Estimates for ideal, clean interfaces

With ML-estimated r²SCAN+rVV10, we obtain for Cmcm VB(010) on P6/mmm LaGa2(10-12) an ideal work of separation of 3.2 J/m^2.

With ML-estimated r²SCAN+rVV10, we obtain for Pm-3m TaIr3(100) on Fm-3m PtIn2(111) an ideal work of separation of 3.1 J/m^2.

Calculations on R-3m GaGeTe(0001) on P63/mmc YSF(0001) with ML-estimated r²SCAN+rVV10 yield an ideal work of separation of 0.3 J/m^2.

With ML-estimated r²SCAN+rVV10, we obtain for Fm-3m Ni(110) on P4/mmm TiAlN2(110) [rock salt (100)] an ideal work of separation of 2.7 J/m^2.